1. spinel LiInCr4O8: ML-HSE06 electronic part of the relative permittivity (εel) 4.29
2. Mg5TeSe3S in R-3m: ML-r²SCAN optical dielectric constant calculated with r2SCAN 6.05
3. AgInSnS4 in Imma, No. 74: ML-HSE06 electronic part of the relative permittivity (εel) 6.75
4. LiCrS2 in R3, No. 146: ML-r²SCAN and PBEsol+U electronic part of the relative permittivity (εel) 9.5
5. FeZrF7 in Fmm2: ML-HSE06 electronic part of the relative permittivity (εel) 2.42
6. Ag2Mg2SiO5 in I4/mcm, No. 140: ML-HSE06, on the structure from r²SCAN+U electronic part of the relative permittivity (εel) 3.66
7. CdZnSb2 in P21/c, No. 14: ML-r²SCAN electronic part of the relative permittivity (εel) 22.1
8. Rb2TiTe2Se in Cmc21, No. 36: ML-HSE06 electronic part of the relative permittivity (εel) 5.19
9. RhAsS in Pca21, No. 29: ML-HSE06 electronic part of the relative permittivity (εel) 14.5
10. NaSr5MgIrSe8 in C2/m, No. 12: ML-HSE06 electronic part of the relative permittivity (εel) 5.59
11. Sr3Ti2WO9 in C2/m, No. 12: ML-HSE06 electronic part of the relative permittivity (εel) 6.93
12. Ca3Bi4Cr2O19 in R-3, No. 148: ML-r²SCAN electronic part of the relative permittivity (εel) 4.28